Estimates, from a fitted model

For each compound: ML-estimated volume per atom [Å³]; ML-estimated total thermal conductivity [W/(m K)]; ML-estimated Debye temperature [kelvin]; ML-estimated melting point [kelvins]; ML-estimated modulus of rigidity [GPa]
Mg2PdHg2 = 19.17, 53, 200, 890, 26.0
KMgCl3 = 24.2, 1.75, 290, 830, 15.5
NdH2C3Br9O5 (Fmm2) = 23.9, 0.94, 150, 450, 5.7
Sm7Te2Au2 = 28.7, 3.53, 190, 1600, 27.5
Y0.3Ho0.7PdAl3 = 18.05, 21.9, 410, 1500, 66
BiBr2C4H7O2S = 14.25, 0.99, 190, 490, 6.8
Y4GaGeIO8 = 15.32, 1.75, 390, 1900, 50
Ba3SiCl2 = 36.3, 0.80, 190, 1300, 14.2
Cd3TeS3Br = 26.7, 0.76, 180, 990, 14.2
O7H9AgI2N = 11.78, 0.67, 200, 410, 7.0
KO2Tb = 16.37, 4.68, 390, 2200, 53
Rb3RhCl6 = 30.1, 0.71, 170, 840, 7.9
Ni4MoH9SN3 = 8.63, 3.97, 420, 820, 35.1
KRbMoH2O5 = 15.59, 1.16, 250, 780, 11.7